# ML estimates for possibly hypothetical materials (not first-principles results)

ML-r²SCAN+rVV10 run on C18H14NiP8 (space group P-1) finished: predicted least direct gap slope with log volume = 0.8 eV
ML-r²SCAN+U run on SnFe2Sc3SbO12 (space group R3) finished: predicted least direct gap slope with log volume = -1.8 eV
ML-r²SCAN+rVV10 run on tantalum vanadium oxide (TaV3O10) (space group P-4m2) finished: predicted least direct gap slope with log volume = 1.4 eV
ML-r²SCAN+rVV10 run on YPCe (space group Pnma) finished: predicted least direct gap slope with log volume = 1.3 eV
ML-r2SCAN run on niobium platinum oxide (Nb2Pt3O8) (space group Pbam) finished: predicted least direct gap slope with log volume = 0.8 eV
ML-r²SCAN+rVV10 run on Cd4Tl3CsSb4S12 (space group P-1) finished: predicted least direct gap slope with log volume = 2.2 eV
ML-r2SCAN run on ThSeO6H2 (space group Pnma) finished: predicted least direct gap slope with log volume = -0.6 eV
ML-r²SCAN+rVV10 run on Ge7H7NO3S (space group P-1) finished: predicted least direct gap slope with log volume = 2.1 eV
ML-r²SCAN+rVV10 run on intermetallic Ba6SrCa2Bi6 (space group Ibam) finished: predicted least direct gap slope with log volume = 0.4 eV
ML-r2SCAN run on iron tin ruthenium oxide (Fe16SnRu3O32) (space group P4mm) finished: predicted least direct gap slope with log volume = 1.3 eV
ML-r²SCAN+U run on BiCoO3 (space group P21/m) finished: predicted least direct gap slope with log volume = 0.6 eV
ML-r²SCAN+U+rVV10 run on Mn2PtO6 (space group C2/m) finished: predicted least direct gap slope with log volume = 0.5 eV